amorphous Al2Sn2O7 on 4H-SiC by ML-r²SCAN with hybrid band edges (remark: a learned potential made the glass; this method failed a lab check) → conduction band discontinuity ΔEc (positive if higher in Al2Sn2O7) -1.23 eV
As6CoCl10 [P-1] by ML-HSE06 → estimated band gap Eg 2.60 eV
Sr7Lu6S21 [P-62m] by ML-r²SCAN → bulk modulus 59 GPa
a-SiO2/(Sm,Rb)Ox/a-HfO2 (Sm:Rb = 75:25 in the interlayer) by ML-r²SCAN (remark: a learned potential made the glass; this method failed a lab check; the HfO2 is largely crystalline) → shift in threshold voltage -0.888 V
LuMoO4Br [P-1] by ML-r²SCAN → me* 1.78 m0
AuScSnSeS2 [Cmcm] by ML-r²SCAN+rVV10 → hole effective mass 0.39 m0
Cs4GeSe4 [P-43n] by ML-r²SCAN and r²SCAN+rVV10 → electronic part of the relative permittivity (εel) 3.70
SiC (110) [F-43m] covered by Cu3Sn (001) [Pmmn] by ML-r²SCAN+rVV10 (remark: this method failed a lab check) → separation work 2.08 J/m^2
Ba3Nb2O8(0001) slab [R-3m], from the bulk band edges by ML-r²SCAN → ionization potential 4.80 eV
BaWN3 [P2_1/c] by ML-HSE06 → electronic part of the relative permittivity (εel) 6.42
a-Al2O3 covered by Ag3Al by ML-r²SCAN (remark: a learned potential made the glass) → unrelaxed interfacial separation energy per unit area 0.89 J/m^2
monolayer phosphorene on Sn(101) by ML-r²SCAN+rVV10 with HSE06 band edges (remark: this method failed a lab check) → n-type Schottky barrier height 0.46 eV
MgYCu2O4 [I4/mmm] by ML-r²SCAN → shear elastic modulus 67 GPa
TiTa2C3(010) slab [Immm] by ML-r²SCAN+rVV10 → surface energy 2.02 J/m^2
Tl3BSe3 [P21/m], S on B's site, in the growth that favours it most by ML-r²SCAN+rVV10 with HSE06 band edges (remark: further charges may be stable) → defect formation energy with EF halfway between the VBM and CBM 1.19 eV
BaZr0.25Hf0.75O3/Na0.5Ag0.5TaO3 heterojunction on a (001) LaInO3 substrate by an ML model of a dielectric-dependent hybrid + SOC (remark: this method failed a lab check) → valence band discontinuity ΔEv (positive if higher in BaZr0.25Hf0.75O3) -0.73 eV